According to ML-r2SCAN, Bi2Ir2NbY (I-42d) has a shear modulus of 56 GPa.
According to ML-r2SCAN+rVV10 with HSE06 band edges, Nb3Si(100) [P42/n] on top of SnS2(0001) [P-3m1] (remark: this method failed a lab check) has an electron barrier of 0.6 eV.
According to ML-r2SCAN+rVV10, TcCa4N5 (P4132) has a shear modulus of 47 GPa.
According to ML-r2SCAN, non-crystalline Al22.7Si12.7Ta3.2Sc1.2O42.1N18.1 (remark: a learned potential made the glass) has a formation energy of -2.4 eV/atom.
At the ML-HSEsol level, LaMg2ZnP3 (P63/mmc) shows an electronic permittivity of 9.
According to ML-r2SCAN+rVV10 with HSE06 band edges, HoTe(100) [Fm-3m] on top of GaF3(10-14) [R-3c] (remark: this method failed a lab check; 4f levels left out) has an electron barrier of 0.7 eV.
At the ML-r2SCAN with HSE06 band edges level, a vanadium dopant on a B site in Sr3B2O6 (R-3c) (remark: further charges may be stable) shows a transition level above valence band (0/-1) of 4.7 eV.
According to ML-r2SCAN+rVV10 with HSE06 band edges, Mn on Ca's site in Ca4Sb2O (I4/mmm) (in the growth that favours it most) (remark: further charges may be stable) has a formation energy with Fermi level in mid gap of 0.6 eV.
According to ML-r2SCAN+rVV10, SnSr3S4 (I4/mmm) has a hole mass of 0.17 m_e.
At the ML-r2SCAN level, Ta3VSi6Ag6Pd21 (P63/mmc) shows a plasma frequency of 2.5 eV.
At the ML-r2SCAN level, the In_Pd + Pd_In antisite pair in InPd7 (Fm-3m) (charge: 0) shows an energy to exchange two nearby atoms of 0.4 eV.
At the ML-r2SCAN level, ordered Ga0.75Sc0.25N (P-43m) shows an electronic permittivity of 5.8.
According to ML-r2SCAN+rVV10, MoCd4Hg7Te8S4 (P1) has an energy of formation of -0.2 eV per atom.
At the ML-r2SCAN level, ZnSrSiTeO7 (Pm) shows a hole mass of 5 m_e.
According to ML-r2SCAN, amorphous Si58La27Cu15 oxynitride with 63% N (remark: a learned potential made the glass) has a static dielectric constant of 15.
According to ML-r2SCAN+rVV10 with HSE06 band edges, the K2HgO2(001) [I4/mmm]/GeSe2(100) [Ibam] heterojunction has a valence offset (film less substrate) of 1.1 eV.
According to ML-r2SCAN, LiInSr2O6 (C2/m) (remark: without LO-TO splitting) has a top optical phonon of 841 cm⁻¹.
According to ML-r2SCAN, Cs2Rb2CaIn2As4 (Pccm) has an electronic permittivity by r2SCAN of 6.4.
According to ML-r2SCAN+rVV10, non-crystalline Ba32.2Ti11.9O55.9 (remark: a learned potential made the glass) has a density of 5.1 g/cm³.
At the ML-r2SCAN level, C9H7CrO3 (P1) shows an electronic permittivity by r2SCAN of 3.1.
According to ML-r2SCAN+rVV10, R32 Ni3S2(01-12) on P63/mmc MoS2(0001) (remark: this method failed a lab check) has a work of separation of 0.5 J/m².
At the ML-r2SCAN+rVV10 level, Si16H32N4O8S2 (P-1) shows a hole mass of 7 m_e.
At the ML-rev-vdW-DF2 level, Au2Tb3La3S13 (P-1) shows an energy of formation of -1.6 eV per atom.
At the ML-DD-RSH-CAM level, antisite Fe on the S sublattice (Fe_S) in FeSb2S4 (Pnma) (remark: further charges may be stable) shows a transition level above valence band (0/-1) of 1.3 eV.
According to ML-r2SCAN+rVV10 with HSE06 band edges, the PbTe(110) [Fm-3m]/K2Pt(111) [Fm-3m] heterojunction has a valence offset (film less substrate) of 0.3 eV.
At the ML-r2SCAN+rVV10 level, the CuZn(110)–LaScO3(010) interface (remark: this method failed a lab check) shows a work of separation of 1.3 J/m².
At the ML-r2SCAN with HSE06's shift level, non-crystalline Si27Y7.6O65.4 (remark: a learned potential made the glass; this method failed a lab check) shows an estimated Tauc gap of 6.6 eV.
At the ML-HSE06 with spin-orbit coupling where it matters, averaged at 300 K, over all directions level, Y4Sm2S9 (Immm) shows a mean hole mass in HSE06 of 0.9 mₑ.
According to ML-r2SCAN+rVV10, BiLa2Rb3Se6 (C2/m) has a hole mass of 2.5 m_e.
According to ML-r2SCAN, GdIr2Si2 (I4/mmm) has a resistivity at 300 K of 20 μΩ cm.
According to ML-r2SCAN, the (10-12) surface of Sr3In4Ag4C9S6 (P63/mmc) has a surface energy of 0.7 J/m².
At the ML-HSE06 level, Ca3OPo2 (C2/c) shows an estimated band gap of 2.4 eV.